Task: estimate the ML-r2SCAN+rVV10 result for a (10-10)-oriented hexagonal MoW3Te2Se6 surface (space group P-6m2).
Answer: surface energy σ 1.30 J/m2

Q: What does ML-r²SCAN give for a (100)-oriented cubic Ru2TlO6 surface (space group Fd-3m)?
A: The surface energy σ is 0.88 J/m2.

Q: What does ML-r2SCAN+rVV10 give for the (101) surface of RbInTe2 (space group I-42d)?
A: The surface energy σ is 0.33 J/m2.

Q: What does ML-r²SCAN give for a (101)-oriented tetragonal ZnIr2Mo surface (space group P4/mmm)?
A: The surface energy σ is 2.53 J/m2.

Q: What does ML-r²SCAN give for a (10-10)-oriented hexagonal W2Pr surface (space group P63/mmc)?
A: The surface energy σ is 1.57 J/m2.

Q: What does ML-r²SCAN give for a (012)-oriented orthorhombic ScPd4Si surface (space group Pmc21)?
A: The surface energy σ is 1.61 J/m2.

Q: What does ML-r²SCAN give for a (010)-oriented triclinic Pa2MgSrAs2C2 surface (space group P-1)?
A: The surface energy σ is 0.90 J/m2.

Q: What does ML-r²SCAN give for the (210) surface of Cd2GaAg8Bi7Te18 (space group P21)?
A: The surface energy σ is 0.24 J/m2.

Task: estimate the ML-r²SCAN result for a (110)-oriented tetragonal Ti4BiSr2KO12 surface (space group P4mm).
Answer: surface energy σ 1.12 J/m2

Q: What does ML-r²SCAN give for a (0001)-oriented hexagonal MgLu2O surface (space group P63/mmc)?
A: The surface energy σ is 1.09 J/m2.

Q: What does ML-r²SCAN give for a (0001)-oriented trigonal In3Sr9O2 surface (space group P-3m1)?
A: The surface energy σ is 0.57 J/m2.

Q: What does ML-r²SCAN give for a (0001)-oriented rhombohedral Sc15N17 surface (space group R-3m)?
A: The surface energy σ is 0.69 J/m2.